| Crystal | Space group | Case | Method | Remark | Result |
|---|---|---|---|---|---|
| amorphous silicon aluminum lanthanum oxide (Al/(Si+Al+La) = 0.09, La/(Si+Al+La) = 0.05) | - | - | an ML model of a learned potential | - | density 2.41 g cm⁻³ |
| a-SnAlGaSiOx (Sn:Al:Ga:Si = 43:21:21:15) | - | - | ML-r2SCAN with HSE06's shift | a learned potential made the glass; this method failed a lab check | estimated optical gap E_opt from Tauc extrapolation 3.14 eV |
| MgF4 | P21/c | - | ML-r2SCAN+U+rVV10 | without LO-TO splitting | highest Γ-point phonon frequency 712 1/cm |
| cubic YPt2(110) contact to tetragonal CaWO4(101) | - | - | ML-r2SCAN+rVV10 with HSE06 band edges | this method failed a lab check | electron injection barrier 0.92 eV |
| YVO4 | I41/a | interstitial O | ML-r2SCAN with HSE06 band edges | further charges may be stable | (+/0) CTL above the VBM 1.17 eV |
| CsSr2RhSb3O11(OH) | P-1 | - | ML-DFT (r2SCAN) | - | bulk elastic modulus 75 GPa |
| InGaAs (In fraction 0.75)–GaSb heterointerface, coherently strained to (001)-oriented InP | - | - | ML-HSE06 with spin–orbit coupling | this method failed a lab check | valence band offset of the first layer with respect to the second layer -0.77 eV |
| Hf2SrRuSb2 | I-42d | - | ML-DFT (r2SCAN) | without LO-TO splitting | highest Γ-point phonon frequency 214 1/cm |
| quartz-structured GeO2(0001) covered by Tl(0001) | - | - | ML-r2SCAN+rVV10 with HSE06 band edges | - | electron injection barrier 0.15 eV |
| BaTi in contact with a-Al2O3, interfacial oxygen 7 nm⁻² | - | - | ML-DFT (r2SCAN) | a learned potential made the glass; this method failed a lab check | effective work function 3.09 eV |
| LiNa3Te2 | P21/c | (20-1) surface | ML-DFT (r2SCAN) | - | surface energy σ 0.28 J m⁻² |
| hexagonal CdS(11-20)/orthorhombic PtGeSe(010) interface | - | - | ML-r2SCAN+rVV10 with HSE06 band edges | - | valence band offset of the film with respect to the substrate -0.92 eV |
| YMgCrS4 | Imma | neutral Vac_S defect, S-rich | ML-DFT (r2SCAN) | - | ΔE_f 3.74 eV |
| RbPt2S3 | R-3m | As_S defect | ML-r2SCAN with HSE06 band edges | further charges may be stable | (+/0) CTL above the VBM 0.55 eV |
| Sr8Sc4TaSb3O24 | Fm-3m | - | ML-DFT (r2SCAN) | - | effective mass of holes 1.93 m0 |
| Sr2Cu3 | P-3m1 | - | ML-r2SCAN, quasi-harmonic to first order | - | mean linear thermal expansion coefficient at 300 K from r2SCAN 17.9 ×10⁻⁶ K⁻¹ |
| amorphous SiO2–HfO2 dielectric stack incorporating a layer of Ce–Ca–O with cation fractions of 75% Ce and 25% Ca | - | - | ML-DFT (r2SCAN) | a learned potential made the glass; this method failed a lab check; the HfO2 is largely crystalline | gate threshold voltage shift -0.546 V |
| K3TaSe4 | Pnma | Co on Ta's site, in the growth that favours it most | ML-r2SCAN+rVV10 with HSE06 band edges | further charges may be stable | formation energy with the Fermi level at midgap 0.88 eV |
| PtTi(PO4)2 | P21/m | - | ML-r2SCAN+U | without LO-TO splitting | highest Γ-point phonon frequency 1242 1/cm |
| In0.125Ga0.875As0.125Sb0.875/In0.0625Ga0.9375As0.375Sb0.625 on In0.125Ga0.875As(001) | - | - | ML-HSE06 with spin–orbit coupling | this method failed a lab check | valence band offset of the first layer with respect to the second layer 0.27 eV |
| Pu2Hf3Mo5O20 | P-6m2 | - | ML-r2SCAN+U | - | bulk elastic modulus 207 GPa |
| MgSnN2 | I-42d | Se_N defect | ML-r2SCAN with HSE06 band edges | further charges may be stable | (+/0) CTL above the VBM 2.18 eV |
| amorphous Ge48As34S18 | - | - | an ML model of a learned potential | - | density 4.47 g cm⁻³ |
| Si2VIr5B2 (201) | P4/mbm | - | ML-DFT (r2SCAN) | - | adsorption energy E_ads of H at the r2SCAN level -0.70 eV |